Surrogate-model predictions for possibly hypothetical materials (not first-principles results).

ML-r2SCAN run on Ba2Sr3Ca5B10Pd40 [P6/mmm] finished: root-mean-square Fermi velocity = 4.49 ×10⁵ m/s